According to an ML model of a learned potential, amorphous silicon lanthanum yttrium oxide (La/(Si+La+Y) = 0.28, Y/(Si+La+Y) = 0.28) has a mass per unit volume of 4.45 g/cm³.